Estimates for ideal, clean interfaces

| crystal | method | remark | result |
|---|---|---|---|
| LaPb₃(110) grown on PrOI(001) | estimated r2SCAN+rVV10 | this method failed a lab check: work of separation | ideal work of separation (W_sep) 0.32 J/m² |
| P212121 BeO2H2(001) on R-3m RbLuO2(10-14) | estimated r2SCAN+rVV10 | - | ideal work of separation (W_sep) 0.65 J/m² |
| Os(0001) on a diamond-type C(001) substrate | estimated r2SCAN+rVV10 | this method failed its lab check | separation work 5.03 J/m² |
| WC(101̄1) grown on Yb(111) | estimated r2SCAN+rVV10 | - | ideal work of separation (W_sep) 2.59 J/m² |
| TaN(112̄0) (P6̄m2) grown on ferroelectric orthorhombic ZrO₂(210) | estimated r2SCAN+rVV10 | this method failed a lab check: work of separation | ideal work of separation (W_sep) 2.33 J/m² |
| Ru(101̄0) grown on SiC₂N₄(110) | estimated r2SCAN+rVV10 | this method failed a lab check: work of separation | ideal work of separation (W_sep) 0.89 J/m² |
| Ir(111) on a La₂SiO₅(1̄01) substrate | estimated r2SCAN+rVV10 | this method failed a lab check: a work of adhesion's change between two substrates | separation work 1.27 J/m² |
| SiC₂N₄(111) grown on WS₂(0001) | estimated r2SCAN+rVV10 | - | ideal work of separation (W_sep) 0.38 J/m² |
| Ni₃B(010) grown on Pd(111) | estimated r2SCAN+rVV10 | - | ideal work of separation (W_sep) 4.17 J/m² |
| Cr₅B₃(001) grown on Dy(101̄0) | estimated r2SCAN+rVV10 | - | ideal work of separation (W_sep) 3.97 J/m² |
| RuSi(110) grown on Ba₂ZnAs₂(010) | estimated r2SCAN+rVV10 | - | ideal work of separation (W_sep) 1.16 J/m² |
| SrGd₂O₄(001) grown on MgI₂(0001) | estimated r2SCAN+rVV10 | - | ideal work of separation (W_sep) 0.23 J/m² |
| Fm-3m Cu(110) on P21/m Ir4Si5(001) | estimated r2SCAN+rVV10 | - | ideal work of separation (W_sep) 3.42 J/m² |
| Cu₂ZnSnS₄(001) grown on RuS₂(100) | estimated r2SCAN+rVV10 | - | ideal work of separation (W_sep) 1.21 J/m² |
| Ru(101̄1) grown on Mg(101̄0) | estimated r2SCAN+rVV10 | - | ideal work of separation (W_sep) 3.05 J/m² |
| YPt₃(100) grown on CaAg(010) | estimated r2SCAN+rVV10 | - | ideal work of separation (W_sep) 2.95 J/m² |
| ZrPtGe(101) grown on BaCu₂S₂(100) | estimated r2SCAN+rVV10 | this method failed a lab check: work of separation | ideal work of separation (W_sep) 2.5 J/m² |
| Sr₃GaN₃(0001) grown on GeS(100) | estimated r2SCAN+rVV10 | - | ideal work of separation (W_sep) 0.83 J/m² |
| Ga(010) on a ZrO2-terminated BaZrO₃(001) substrate | estimated r2SCAN+rVV10 | this method failed a lab check: a work of adhesion's change between two substrates | separation work 0.8 J/m² |
| PtP₂(110) grown on MgWO₄(010) | estimated r2SCAN+rVV10 | - | ideal work of separation (W_sep) 0.41 J/m² |
| CoSn₂(101) grown on Pb(110) | estimated r2SCAN+rVV10 | - | ideal work of separation (W_sep) 1.14 J/m² |
| Ta₂O₅(100) grown on Mg₂PN₃(100) | estimated r2SCAN+rVV10 | - | ideal work of separation (W_sep) 2.38 J/m² |
| I41md NbAs(001) on F-43m CdSe(110) | estimated r2SCAN+rVV10 | this method failed a lab check: work of separation | ideal work of separation (W_sep) 2.11 J/m² |
| SmRh(100) grown on Nb₃Se₄(101̄0) | estimated r2SCAN+rVV10 | - | ideal work of separation (W_sep) 2.46 J/m² |
| AuSn(101̄1) grown on SrSn(010) | estimated r2SCAN+rVV10 | - | ideal work of separation (W_sep) 1.49 J/m² |
| Au(100) grown on CaCrO₄(101) | estimated r2SCAN+rVV10 | this method failed a lab check: work of separation | ideal work of separation (W_sep) 0.6 J/m² |
| CaCd₂P₂(0001) grown on TlSbTe₂(0001) | estimated r2SCAN+rVV10 | - | ideal work of separation (W_sep) 0.41 J/m² |
| Ti₂O(0001) grown on Hf₅Ge₃(101̄0) | estimated r2SCAN+rVV10 | - | ideal work of separation (W_sep) 4.16 J/m² |
| Ag₂F(101̄0) grown on GaAs(100) | estimated r2SCAN+rVV10 | this method failed a lab check: work of separation | ideal work of separation (W_sep) 1.8 J/m² |
| TaO₂(100) grown on LaNbO₄(010) | estimated r2SCAN+rVV10 | this method failed a lab check: work of separation | ideal work of separation (W_sep) 0.54 J/m² |
| Co(0001) on a HfGeO₄(112) substrate | estimated r2SCAN+rVV10 | this method failed a lab check: a work of adhesion's change between two substrates | separation work 1.9 J/m² |
| La(001) on a La₂SiO₅(1̄01) substrate | estimated r2SCAN+rVV10 | this method failed a lab check: a work of adhesion's change between two substrates | separation work 1.08 J/m² |